interface between Pd(001) and Ta₂O₅(110) by ML-r2SCAN+rVV10 (remark: this method failed a lab check) → work of separation (WoS) 1.25 J/m^2
Rh(111) on Ta2O5(110) (B-type pentoxide structure) by ML-r2SCAN+rVV10 (remark: this method failed a lab check) → work of separation (WoS) 1.41 J/m^2
interface between Tl(0001) and V-terminated V₃Si(001) by ML-r2SCAN+rVV10 (remark: this method failed a lab check) → work of separation (WoS) 1.88 J/m^2
interface between Ru(0001) and layered boron nitride-type BN(0001) by ML-r2SCAN+rVV10 (remark: this method failed a lab check) → work of separation (WoS) 0.66 J/m^2
Pb(001) on CaF2(111) (fluorite structure) by ML-r2SCAN+rVV10 (remark: this method failed a lab check) → work of separation (WoS) 0.24 J/m^2
interface between Au(001) and BaSO₄(100) by ML-r2SCAN+rVV10 (remark: this method failed a lab check) → work of separation (WoS) 0.44 J/m^2
interface between Ni(111) and WSi₂(001) by ML-r2SCAN+rVV10 (remark: this method failed a lab check) → work of separation (WoS) 4.48 J/m^2
interface between Ca(001) and B-terminated MoB₂(0001) by ML-r2SCAN+rVV10 (remark: this method failed a lab check) → work of separation (WoS) 2.99 J/m^2
Zn(0001) on CdF2(110) (fluorite structure) by ML-r2SCAN+rVV10 (remark: this method failed a lab check) → work of separation (WoS) 0.81 J/m^2
interface between Na(110) and Ti-terminated Ti₂SC(0001) by ML-r2SCAN+rVV10 (remark: this method failed a lab check) → work of separation (WoS) 1.47 J/m^2
Mo(110) on TiSi2(001) (C54 structure) by ML-r2SCAN+rVV10 (remark: this method failed a lab check) → work of separation (WoS) 4.62 J/m^2
interface between Li(110) and YF₃(001) by ML-r2SCAN+rVV10 (remark: this method failed a lab check) → work of separation (WoS) 0.90 J/m^2
interface between Mo(110) and corundum-type In₂O₃(0001) by ML-r2SCAN+rVV10 (remark: this method failed a lab check) → work of separation (WoS) 1.95 J/m^2
interface between Ag(001) and CaMoO₄(001) by ML-r2SCAN+rVV10 (remark: this method failed a lab check) → work of separation (WoS) 0.51 J/m^2
interface between Ta(110) and NaF(110) by ML-r2SCAN+rVV10 (remark: this method failed a lab check) → work of separation (WoS) 0.91 J/m^2
interface between CoAl(110) and MgO(110) by ML-r2SCAN+rVV10 (remark: this method failed a lab check) → work of separation (WoS) 2.05 J/m^2
Cu(001) on B-ended ReB2(0001) (rhenium diboride structure) by ML-r2SCAN+rVV10 (remark: this method failed a lab check) → work of separation (WoS) 2.84 J/m^2
interface between Ni(001) and Al-terminated Ti₃AlC₂(0001) by ML-r2SCAN+rVV10 (remark: this method failed a lab check) → work of separation (WoS) 4.54 J/m^2
interface between Au(111) and PdCoO₂(011̄2) by ML-r2SCAN+rVV10 (remark: this method failed a lab check) → work of separation (WoS) 1.44 J/m^2
RuAl(110) on NiGe(210) (MnP structure) by ML-r2SCAN+rVV10 (remark: this method failed a lab check) → work of separation (WoS) 3.04 J/m^2
interface between RuAl(110) and Si-terminated Mo₅Si₃(110) by ML-r2SCAN+rVV10 (remark: this method failed a lab check) → work of separation (WoS) 3.89 J/m^2
interface between Ni(001) and SrVO₃(110) by ML-r2SCAN+rVV10 (remark: this method failed a lab check) → work of separation (WoS) 1.77 J/m^2
Cd(0001) on Sc-ended ScB2(11−21) (aluminium diboride structure) by ML-r2SCAN+rVV10 (remark: this method failed a lab check) → work of separation (WoS) 1.63 J/m^2
Co(0001) on TaC(110) (rock salt structure) by ML-r2SCAN+rVV10 (remark: this method failed a lab check) → work of separation (WoS) 4.48 J/m^2